Estimated by a model fitted to DFT

| compound | method | remark | work of separation [J m⁻²] |
|---|---|---|---|
| Pnma IrGe(101)/Pnma dicalcium germanide (001) interface | surrogate r2SCAN+rVV10 | this method failed a lab check: work of separation | 2.19 |
| Imma BaAg₂(011)/P6₃/mmc molybdenum diselenide (0001) interface | surrogate r2SCAN+rVV10 | this method failed a lab check: work of separation | 0.77 |
| I4/mcm Ta2Si(211) on Im-3 IrSb3(110) | surrogate r2SCAN+rVV10 | this method failed a lab check: work of separation | 2.82 |
| Cu₃Au(111) on a V-terminated A15-type trivanadium silicide (111) substrate | surrogate r2SCAN+rVV10 | this method has passed no lab check, and failed one on pairs that react | 3.47 |
| I4/mmm indium(001)/Fd3̄m LuIr₂(100) interface | surrogate r2SCAN+rVV10 | - | 2.7 |
| I41/a CaWO4(112) on R-3 YI3(0001) | surrogate r2SCAN+rVV10 | - | 0.24 |
| Fm3̄m gold(110)/I4/mmm Na₂HgO₂(110) interface | surrogate r2SCAN+rVV10 | this method failed a lab check: work of separation | 0.9 |
| Fm-3m Cu(100) on Fm-3m VH2(110) | surrogate r2SCAN+rVV10 | - | 2.54 |
| Fd3̄m YRh₂(110)/Ama2 Sr₂SnS₄(100) interface | surrogate r2SCAN+rVV10 | this method failed a lab check: work of separation | 2.11 |
| Cmcm zirconium pentatelluride (010)/R3̄m thallium antimony telluride (0001) interface | surrogate r2SCAN+rVV10 | this method failed a lab check: work of separation | 0.26 |
| yttrium(0001) on a B-terminated aluminium diboride-type aluminum diboride (0001) substrate | surrogate r2SCAN+rVV10 | this method has passed no lab check, and failed one on pairs that react | 4.3 |
| Fm3̄m thorium monoselenide (100)/Pna2₁ bismuth indate (010) interface | surrogate r2SCAN+rVV10 | this method failed a lab check: work of separation | 2.94 |
| Im3̄m tungsten(110)/Fm3̄m niobium nitride (100) interface | surrogate r2SCAN+rVV10 | - | 3.72 |
| I4₁/amd hafnium silicate (101)/P4₂/nmc zirconia(100) interface | surrogate r2SCAN+rVV10 | - | 2.31 |
| Pm3̄m NdCd(111)/Im3̄m tungsten(111) interface | surrogate r2SCAN+rVV10 | - | 3.37 |
| lead(001) on a rock salt-type tantalum carbide (001) substrate | surrogate r2SCAN+rVV10 | this method has passed no lab check, and failed one on pairs that react | 0.98 |